Output of a DFT surrogate for materials that may not exist:

With ML-r²SCAN, we obtain for Hf5Al4Mo2N6 (C2) an estimated band gap of 0.00 eV. With ML-r²SCAN, we obtain for RbTc(CO3)2 (C2/c) an estimated band gap of 1.17 eV. With ML-r²SCAN+U, we obtain for Al3IrO4 (I-42m) an estimated band gap of 0.44 eV. With ML-r²SCAN+rVV10, we obtain for B9H20Br4IAs (I-4) an estimated band gap of 2.95 eV. With ML-r²SCAN, we obtain for Ni4TiHf2Ge4 (Immm) an estimated band gap of 0.00 eV. Calculations on YSmTe (P4/nmm) with ML-r²SCAN (remark: 4f levels left out) yield an estimated band gap of 0.00 eV. Calculations on ZnCa2HgO4 (I-4) with ML-r²SCAN yield an estimated band gap of 1.41 eV. With ML-rev-vdW-DF2, we obtain for Ti4MnSeS7 (P-3m1) an estimated band gap of 0.00 eV. Calculations on Y6MgSi6Ir9Au2 (R-3m) with ML-r²SCAN yield an estimated band gap of 0.00 eV. With ML-r²SCAN, we obtain for CsBeVS3 (P21/m) an estimated band gap of 0.31 eV. With ML-r²SCAN+rVV10, we obtain for K2Tl3HgCl6 (C2/m) an estimated band gap of 0.81 eV. Calculations on CrLaSe3 (Pnma) with ML-r²SCAN+rVV10 yield an estimated band gap of 0.30 eV.